glassy Ga₈As₃Sb₈₉ (at.%) was studied in an ML model of a learned potential, where its mass density equals 5.70 g/cm3.
Within an ML model of a learned potential, glassy Ge₆As₄₉Sb₂₀Te₉Se₁₆ (at.%) is found to have a mass density of 5.13 g/cm3.
Within an ML model of a learned potential, glassy Al₂O₃–SiO₂–TiO₂ (32.5 mol% Al₂O₃, 60.9 mol% SiO₂, 6.6 mol% TiO₂) is found to have a mass density of 2.51 g/cm3.
Within an ML model of a learned potential, glassy S₅₀Si₄₀Se₁₀ is found to have a mass density of 1.93 g/cm3.
glassy Si₀.₉Ti₀.₁O₁.₂₆N₀.₄₉ was studied in an ML model of a learned potential, where its mass density equals 2.58 g/cm3.
glassy Ge₁₉Si₈As₁₇Se₅₆ (at.%) was studied in an ML model of a learned potential, where its mass density equals 4.00 g/cm3.
Within an ML model of a learned potential, glassy Ge₆Sb₃₇Te₁₈Se₃₉ (at.%) is found to have a mass density of 5.33 g/cm3.
Within an ML model of a learned potential, amorphous Ge74Y26 oxynitride with 19% N is found to have a mass density of 4.26 g/cm3.
glassy SiO₂–Ta₂O₅–Sc₂O₃–TiO₂ (59.7 mol% SiO₂, 20.8 mol% Ta₂O₅, 9.1 mol% Sc₂O₃, 10.4 mol% TiO₂) was studied in an ML model of a learned potential, where its mass density equals 4.11 g/cm3.
Within an ML model of a learned potential, amorphous Al42Mg32Ga26 oxide is found to have a mass density of 3.26 g/cm3.
Within an ML model of a learned potential, amorphous Y58Si38La4 oxynitride with 16% N is found to have a mass density of 4.42 g/cm3.
Within an ML model of a learned potential, amorphous As43Sb14S43 is found to have a mass density of 3.74 g/cm3.
Within an ML model of a learned potential, glassy SiO₂–Ta₂O₅ (91.9 mol% SiO₂, 8.1 mol% Ta₂O₅) is found to have a mass density of 2.93 g/cm3.
glassy Ga₁₁Te₂₅S₆₄ (at.%) was studied in an ML model of a learned potential, where its mass density equals 3.57 g/cm3.
amorphous Si21Sb6S73 was studied in an ML model of a learned potential, where its mass density equals 2.01 g/cm3.
glassy Ge₁₈As₂₃Te₄₅Se₁₄ (at.%) was studied in an ML model of a learned potential, where its mass density equals 4.99 g/cm3.
Within an ML model of a learned potential, glassy Ga₂₃Te₅₈Se₁₉ (at.%) is found to have a mass density of 5.23 g/cm3.
glassy MgO–Ga₂O₃–Ta₂O₅ (68.4 mol% MgO, 23 mol% Ga₂O₃, 8.6 mol% Ta₂O₅) was studied in an ML model of a learned potential, where its mass density equals 4.52 g/cm3.
Within an ML model of a learned potential, amorphous Ge28Ga11As9O29Te23 is found to have a mass density of 4.67 g/cm3.
amorphous La42Al31Si27 oxynitride with 34% N was studied in an ML model of a learned potential, where its mass density equals 4.64 g/cm3.
amorphous Rh52Si48 oxide was studied in an ML model of a learned potential, where its mass density equals 3.28 g/cm3.
glassy Ga₂₀Se₈S₇₂ (at.%) was studied in an ML model of a learned potential, where its mass density equals 2.70 g/cm3.
glassy Ga₇As₄₇Se₄₆ (at.%) was studied in an ML model of a learned potential, where its mass density equals 4.42 g/cm3.
Within an ML model of a learned potential, amorphous Si45Sb11Se18S26 is found to have a mass density of 3.04 g/cm3.
glassy SiO₂–TiO₂ (71 mol% SiO₂, 29 mol% TiO₂) was studied in an ML model of a learned potential, where its mass density equals 2.52 g/cm3.
Within an ML model of a learned potential, amorphous Ti64As31Ta5 oxide is found to have a mass density of 4.20 g/cm3.
glassy Ge₁₅Si₁₅Te₂₁S₄₉ (at.%) was studied in an ML model of a learned potential, where its mass density equals 2.93 g/cm3.
Within an ML model of a learned potential, glassy Ir₁₄Ge₃₂As₁₅Te₃₉ (at.%) is found to have a mass density of 5.26 g/cm3.
Within an ML model of a learned potential, glassy Ge₁₀As₂₇Te₂₅Se₃₈ (at.%) is found to have a mass density of 4.60 g/cm3.
Within an ML model of a learned potential, glassy Si₀.₈₅Sr₀.₁₅O₁.₄₂N₀.₂₉ is found to have a mass density of 2.75 g/cm3.
glassy Si₀.₈₉Sr₀.₁₁O₁.₃₃N₀.₃₇ was studied in an ML model of a learned potential, where its mass density equals 2.70 g/cm3.
glassy Si₀.₅₅Al₀.₄₅O₀.₉₄N₀.₅₅ was studied in an ML model of a learned potential, where its mass density equals 2.79 g/cm3.